{"formula": "Ge44Si24Se32 glass", "xc": "ML-r2SCAN+rVV10", "remark": "a learned potential made the glass", "ρ [g/cc]": 4.32}